Task: estimate the ML-r2SCAN with spin–orbit coupling result for H2SO4 (P212121).
Answer: hole-band spin splitting 0.09 meV

Task: estimate the ML-r2SCAN with spin–orbit coupling result for C5H14N2O7Se2V (P21).
Answer: hole-band spin splitting 0.25 meV

Q: What does ML-r2SCAN with spin–orbit coupling give for Ni$_{2}$SiO$_{4}$ (P2$_{1}$/m, No. 11)?
A: The hole-band spin splitting is 0.00 meV.

Q: What does ML-r2SCAN with spin–orbit coupling give for AlAuS$_{2}$ (Fdd2, No. 43)?
A: The hole-band spin splitting is 19.82 meV.

Q: What does ML-r2SCAN with spin–orbit coupling give for Ag$_{2}$TlCa$_{4}$CsF$_{12}$ (R3, No. 146)?
A: The hole-band spin splitting is 11.30 meV.

Task: estimate the ML-r2SCAN with spin–orbit coupling result for NbAlCa$_{2}$S$_{6}$ (P2, No. 3).
Answer: hole-band spin splitting 0.86 meV

Q: What does ML-r2SCAN with spin–orbit coupling give for Sc$_{2}$TeI$_{4}$ (R3, No. 146)?
A: The hole-band spin splitting is 10.15 meV.

Q: What does ML-r2SCAN with spin–orbit coupling give for Ra3Ga2O6 (I4/mmm)?
A: The hole-band spin splitting is 0.00 meV.

Q: What does ML-r2SCAN with spin–orbit coupling give for AlNS$_{2}$Br$_{6}$ (P2$_{1}$/m, No. 11)?
A: The hole-band spin splitting is 0.00 meV.

Task: estimate the ML-r2SCAN with spin–orbit coupling result for Sr$_{3}$BAs$_{3}$ (P4/mmm, No. 123).
Answer: hole-band spin splitting 0.00 meV

Q: What does ML-r2SCAN with spin–orbit coupling give for scheelite-type BiLiF$_{4}$?
A: The hole-band spin splitting is 0.00 meV.

Task: estimate the ML-r2SCAN with spin–orbit coupling result for NaNdAlGa3S8 (P2).
Answer: hole-band spin splitting 0.06 meV

Q: What does ML-r2SCAN with spin–orbit coupling give for Nb$_{3}$AsP$_{6}$O$_{24}$ (R3, No. 146)?
A: The hole-band spin splitting is 0.00 meV.

Task: estimate the ML-r2SCAN with spin–orbit coupling result for Cd$_{2}$LiCs$_{3}$Br$_{8}$ (P$\bar{3}$m1, No. 164).
Answer: hole-band spin splitting 0.00 meV

Q: What does ML-r2SCAN with spin–orbit coupling give for BaTeF$_{6}$ (R$\bar{3}$, No. 148)?
A: The hole-band spin splitting is 0.00 meV.

Q: What does ML-r2SCAN with spin–orbit coupling give for TiKSe$_{2}$F (P2$_{1}$/m, No. 11)?
A: The hole-band spin splitting is 0.00 meV.

Task: estimate the ML-r2SCAN with spin–orbit coupling result for Fe$_{11}$H$_{21}$NO$_{4}$ (P2$_{1}$, No. 4).
Answer: hole-band spin splitting 1.17 meV

Task: estimate the ML-r2SCAN with spin–orbit coupling result for In$_{3}$Cd$_{8}$Ca$_{9}$Na$_{9}$K$_{2}$P$_{18}$ (P6$_{3}$mc, No. 186).
Answer: hole-band spin splitting 0.00 meV

Task: estimate the ML-r2SCAN with spin–orbit coupling result for BeCdSi$_{2}$N$_{4}$ (Pmn2$_{1}$, No. 31).
Answer: hole-band spin splitting 0.09 meV

Q: What does ML-r2SCAN with spin–orbit coupling give for NbCa$_{6}$O$_{8}$ (Cmmm, No. 65)?
A: The hole-band spin splitting is 0.00 meV.

Task: estimate the ML-r2SCAN with spin–orbit coupling result for LiK$_{2}$AsSe$_{4}$ (Fddd, No. 70).
Answer: hole-band spin splitting 0.00 meV

Task: estimate the ML-r2SCAN with spin–orbit coupling result for Ac$_{3}$YK$_{4}$O$_{8}$ (R$\bar{3}$m, No. 166).
Answer: hole-band spin splitting 0.00 meV

Task: estimate the ML-r2SCAN with spin–orbit coupling result for TiYPO$_{6}$ (P$\bar{3}$1c, No. 163).
Answer: hole-band spin splitting 0.00 meV

Q: What does ML-r2SCAN with spin–orbit coupling give for AgPdK$_{5}$O$_{2}$ (P4/mmm, No. 123)?
A: The hole-band spin splitting is 0.00 meV.